These calculated values have been blurred a little, so none is exact

approximate HSE06 hybrid DFT gives B on Si's site next to Si on N's site in β-Si3N4 (space group P63/m) (remark: B_Si–Si_N(-2) can rearrange into a lower defect; B_Si–Si_N can rearrange into a lower defect) a binding energy E_b (Fermi energy at the conduction band edge, isolated defects minus complex) of 0.45 eV. approximate HSE06 hybrid DFT gives a pair made of hafnium-site lanthanum and an interstitial hydrogen atom in hafnium(IV) oxide (space group Pca2_1, no. 29) a binding energy E_b ((La_Hf-H_i) (q = -2) formed from La_Hf (q = -1) + H_i (q = -1), isolated defects minus complex) of 0.21 eV. approximate HSE06 hybrid DFT gives a pair made of silicon-site arsenic and silicon-site scandium in 4H-carborundum a binding energy E_b ((As_Si-Sc_Si) (q = +1) formed from As_Si (q = +1) + Sc_Si (q = 0), isolated defects minus complex) of 0.45 eV. approximate HSE06 hybrid DFT gives a pair made of gallium-site calcium and nitrogen-site sulfur in gallium mononitride a binding energy E_b ((Ca_Ga-S_N) (q = 0) formed from Ca_Ga (q = -1) + S_N (q = +1), isolated defects minus complex) of 0.41 eV. approximate HSE06 hybrid DFT gives a pair made of oxygen-site carbon and oxygen-site chlorine in m-zirconium(IV) oxide (remark: a level of C_O–Cl_O may be missing) a binding energy E_b ((C_O-Cl_O) (q = -2) formed from C_O (q = -2) + Cl_O (q = 0), isolated defects minus complex) of 0.22 eV. approximate HSE06 hybrid DFT gives Ga on Al's site next to interstitial H in α-Al2O3 (space group R-3c) a binding energy E_b ((Ga_Al-H_i) (q = -1) formed from Ga_Al (q = 0) + H_i (q = -1), isolated defects minus complex) of 0.49 eV.